1. Zn(0001)/monolayer BiOCl contact: ML-r²SCAN+rVV10 unrelaxed interfacial cleavage energy 0.28 J/m2
2. PdBi₂/monolayer MoSSe (Se side down) contact: ML-r²SCAN+rVV10 unrelaxed interfacial cleavage energy 0.35 J/m2
3. Al(100)/monolayer WSSe (Se side down) contact: ML-r²SCAN+rVV10 unrelaxed interfacial cleavage energy 0.37 J/m2
4. PtTe/monolayer MoSi₂N₄ contact: ML-r²SCAN+rVV10 unrelaxed interfacial cleavage energy 0.30 J/m2
5. monolayer WSi2N4 on TiN(110): ML-r²SCAN+rVV10 unrelaxed interfacial cleavage energy 0.68 J/m2
6. ZrN(100)/monolayer α-In₂Se₃ (tetrahedral In down) contact: ML-r²SCAN+rVV10 unrelaxed interfacial cleavage energy 1.58 J/m2
7. monolayer phosphorene on Rh(100): ML-r²SCAN+rVV10 unrelaxed interfacial cleavage energy 4.76 J/m2
8. As(0001)/monolayer SnS contact: ML-r²SCAN+rVV10 unrelaxed interfacial cleavage energy 0.34 J/m2
9. Ti₃C₂Cl₂/monolayer PbI₂ contact: ML-r²SCAN+rVV10 unrelaxed interfacial cleavage energy 0.19 J/m2
10. monolayer SnS on CoSi2(111): ML-r²SCAN+rVV10 unrelaxed interfacial cleavage energy 0.79 J/m2
11. Sn(101)/monolayer MoSSe (Se side down) contact: ML-r²SCAN+rVV10 unrelaxed interfacial cleavage energy 0.39 J/m2
12. TaN(100)/monolayer ZrS₂ contact: ML-r²SCAN+rVV10 unrelaxed interfacial cleavage energy 2.10 J/m2
13. Pd(111)/monolayer α-In₂Se₃ (octahedral In down) contact: ML-r²SCAN+rVV10 unrelaxed interfacial cleavage energy 1.64 J/m2
14. monolayer SnS2 on ZrSiS: ML-r²SCAN+rVV10 unrelaxed interfacial cleavage energy 0.24 J/m2
15. Al(100)/monolayer SnO contact: ML-r²SCAN+rVV10 unrelaxed interfacial cleavage energy 0.51 J/m2
16. CoSi₂(111)/monolayer HfSe₂ contact: ML-r²SCAN+rVV10 unrelaxed interfacial cleavage energy 0.53 J/m2